According to ML-r²SCAN, the AlGaAs<sub>2</sub>(001)–ZrAg interface has an interface energy of -0.48 J/m².